formula; space group; theory; result
CsYCoSe₃; Cmcm, No. 63; ML-r2SCAN+rVV10; hole effective mass mp* 1.23 mₑ
C₃Se₃SO₂; P2₁/c, No. 14; ML-r2SCAN+rVV10, without spin-orbit coupling, averaged at 300 K, over all directions; average effective mass of holes 2.52 mₑ
YAl₄N₅; P2₁, No. 4; ML-DFT-r2SCAN; hole effective mass mp* 2.83 mₑ
LiAlF₄ (lithium aluminum tetrafluoride); P2₁/c, No. 14; ML-DFT-r2SCAN; hole effective mass mp* 7.5 mₑ
CsSb₂Te₄; P1̄, No. 2; ML-r2SCAN+rVV10; hole effective mass mp* 0.64 mₑ
Sm₂LaN₃; P1̄, No. 2; ML-DFT-r2SCAN; hole effective mass mp* 0.72 mₑ
SmCuTeS; Pbca, No. 61; ML-DFT-r2SCAN; hole effective mass mp* 0.54 mₑ
C₁₄H₁₈O₆; P1̄, No. 2; ML-r2SCAN+rVV10; hole effective mass mp* 7.2 mₑ
Na₃LuCl₆; R3̄, No. 148; ML-r2SCAN+rVV10; hole effective mass mp* 5.0 mₑ
Ca2P8Pd2PbF30; P21/c; ML-r2SCAN+rVV10; hole effective mass mp* 9.5 mₑ
Mg15CoO16; P4/mmm; ML-r2SCAN+U; hole effective mass mp* 10.0 mₑ
C₁₁H₁₅Pa₃O₃Se; P1̄, No. 2; ML-r2SCAN+rVV10; hole effective mass mp* 6.1 mₑ
ordered Mg₀.₅Cd₀.₅SiAs₂; Pc, No. 7; ML-r2SCAN+rVV10; hole effective mass mp* 0.49 mₑ
Ca6SnGeO8; Cm; an ML model of a calculation of effective masses (r2SCAN on HSE06's structure, without spin-orbit coupling); average effective mass of holes 0.88 mₑ
BiBr₃ (bismuth(III) bromide); C2/m, No. 12; ML-r2SCAN+rVV10; hole effective mass mp* 2.20 mₑ
BaAgScSeS₂; P4̄2₁m, No. 113; ML-DFT-r2SCAN; hole effective mass mp* 0.76 mₑ
Y7CuMn8Te8O48; P1; ML-r2SCAN+U; hole effective mass mp* 11.9 mₑ
GaNbVO₆; P4₂nm, No. 102; ML-r2SCAN+U; hole effective mass mp* 9.7 mₑ
H₈C₄N₃ClO; P2₁/c, No. 14; ML-r2SCAN+rVV10; hole effective mass mp* 6.1 mₑ
GaGdTeO₆; Cmc2₁, No. 36; ML-r2SCAN+rVV10, averaged at 300 K; average effective mass of holes 4.0 mₑ
As; Imma; ML-r2SCAN, without spin-orbit coupling, averaged at 300 K, over all directions; average effective mass of holes 0.40 mₑ
C₆H₂AsO₂F₅; P2₁, No. 4; ML-r2SCAN+rVV10; hole effective mass mp* 6.3 mₑ
K₂₉Tl₇Cd₂Cl₄₀; C2, No. 5; ML-r2SCAN+rVV10; hole effective mass mp* 7.2 mₑ
CuGaS₂ (copper thiogallate); I4̄2d, No. 122; ML-HSE06 with spin-orbit coupling where it matters, averaged at 300 K, over all directions; HSE06 mean hole effective mass mh* 0.85 mₑ